formula & symmetry & system & method & defect formation energy [eV] \\
\hline
BaY$_2$ZnS$_5$ & I4/mcm & neutral $\mathrm{V_{S}}$ center, S-rich & ML-r2SCAN meta-GGA & 3.24 \\
Y$_2$MoO$_6$ & P4$_2$/mnm & neutral $\mathrm{V_{O}}$ center, O-rich & ML-r2SCAN meta-GGA & 4.56 \\
MgRu6O12 & P4/n & neutral Mg vacancy, Mg-rich & ML-r2SCAN meta-GGA & 5.11 \\
BaY18NpO31 & P63/mmc & neutral O vacancy, O-rich & ML-r2SCAN meta-GGA & 4.87 \\
La$_{12}$SnO$_{20}$ & I23 & neutral $\mathrm{V_{Sn}}$ center, Sn-rich & ML-r2SCAN meta-GGA & 7.61 \\
ordered Ti$_{0.25}$Hf$_{0.75}$N & P4mm & neutral $\mathrm{V_{N}}$ center, N-rich & ML-r2SCAN meta-GGA & 3.04 \\
HfZrTiMnRh4 & P42/mmc & neutral Ti vacancy, Ti-rich & ML-r2SCAN meta-GGA & 2.41 \\
SrCo2Ge2 & I4/mmm & neutral Sr vacancy, Sr-rich & ML-r2SCAN meta-GGA & 3.53 \\
K$_3$SrNp$_2$O$_9$ & P3m1 & neutral $\mathrm{V_{O}}$ center, O-rich & ML-r2SCAN+U & 1.24 \\
Na2Ba4O5 & P-1 & neutral Ba vacancy, Ba-rich & ML-r2SCAN meta-GGA & 6.26 \\
Zr$_8$Au$_3$IrSe$_4$ & R$\bar{3}$m & neutral $\mathrm{V_{Au}}$ center, Au-rich & ML-r2SCAN+rVV10 & 2.16 \\
Ag$_2$HgSnS$_4$ & I$\bar{4}$2m & neutral $\mathrm{V_{S}}$ center, S-rich & ML-r2SCAN+rVV10 & 1.42 \\
LiBiSiS4 & P4/nnc & neutral Bi vacancy, Bi-rich & ML-r2SCAN meta-GGA & 3.19 \\
Rb$_2$CuSiO$_4$ & Pc & neutral $\mathrm{V_{O}}$ center, O-rich & ML-r2SCAN meta-GGA & 4.06 \\
Pd4Cu5As & C2/m & neutral Pd vacancy, Pd-rich & ML-r2SCAN meta-GGA & 1.13 \\
Y$_4$Ce$_2$N & C2/m & neutral $\mathrm{V_{N}}$ center, N-rich & ML-r2SCAN meta-GGA & 3.92 \\
NbO(PO$_4$) & I$\bar{4}$m2 & neutral $\mathrm{V_{P}}$ center, P-rich & ML-r2SCAN meta-GGA & 12.88 \\
YAu$_3$S$_3$ & Fddd & neutral $\mathrm{V_{Au}}$ center, Au-rich & ML-r2SCAN+rVV10 & 0.56 \\
Hf4Ag8Sb6O21 & P2 & neutral O vacancy, O-rich & ML-r2SCAN meta-GGA & 3.09 \\
Ba$_2$Mg$_2$As$_2$Se & R$\bar{3}$m & neutral $\mathrm{V_{Se}}$ center, Se-rich & ML-r2SCAN meta-GGA & 5.02 \\
TiV15O24 & Cmcm & neutral O vacancy, O-rich & ML-r2SCAN meta-GGA & 5.52 \\
GaBe2AgS4 & I-42m & neutral vacancy on the sulfur sublattice, S-rich regime & ML-r2SCAN meta-GGA & 2.77 \\
Nb$_2$BeSi$_3$ & Amm2 & neutral $\mathrm{V_{Si}}$ center, Si-rich & ML-r2SCAN meta-GGA & 1.65 \\
HfIrAl & P$\bar{6}$2m & neutral $\mathrm{V_{Ir}}$ center, Ir-rich & ML-r2SCAN meta-GGA & 3.20 \\